Estimated by a model fitted to DFT

Calculations on phosphorus interstitial migration in zinc-blende ZnTe (1+ charge state) with estimated r2SCAN yield a migration barrier of 0.55 eV.
With ML-predicted r2SCAN, we obtain for hydrogen interstitial migration in tetragonal SrTiO3 (1- charge state) a migration barrier of 0.86 eV.
With ML-predicted HSE06, we obtain for bismuth interstitial migration in polar orthorhombic HfO2 (1+ charge state) a migration barrier of 1.54 eV.
With ML-predicted r2SCAN, we obtain for gold interstitial migration in zinc-blende AlAs (1+ charge state) a migration barrier of 0.47 eV.
With estimated r2SCAN, we obtain for indium-vacancy-assisted migration of indium-site arsenic in bixbyite In2O3 (1- charge state) a migration barrier of 2.64 eV.
With ML-predicted r2SCAN, we obtain for oxygen-vacancy-assisted migration of oxygen-site chlorine in tetragonal ZrO2 (1+ charge state) a migration barrier of 2.57 eV.
With ML-estimated HSE06, we obtain for H migration by the interstitial mechanism in InGaZnO4 (P2/m) (ordered crystalline, charge -1) a migration barrier of 0.92 eV.
Calculations on hafnium interstitial migration in wurtzite BeO (2+ charge state) with ML-HSE06 yield a migration barrier of 1.69 eV.
Calculations on nitrogen-vacancy-assisted migration of nitrogen-site calcium in WC-type TaN with ML-predicted r2SCAN yield a migration barrier of 4.33 eV.
Calculations on vanadium interstitial migration in garnet Y3Al5O12 (3+ charge state) with ML-predicted r2SCAN yield a migration barrier of 1.12 eV.
With estimated r2SCAN, we obtain for iodine interstitial migration in cuprite Cu2O (3+ charge state) a migration barrier of 0.76 eV.
Calculations on gallium interstitial migration in bulk 2H-WSe2 (1- charge state) with ML-predicted HSE06 yield a migration barrier of 1.34 eV.